Learned estimates of DFT results for real and hypothetical materials (not first-principles results):

| compound | space group | system | functional | migration barrier [eV] |
|---|---|---|---|---|
| Ba2SiTiO6 | Fm-3m | Ba migration by the vacancy mechanism, charge: 2, path: the easiest | ML-HSE06 on a learned potential's paths | 4.23 |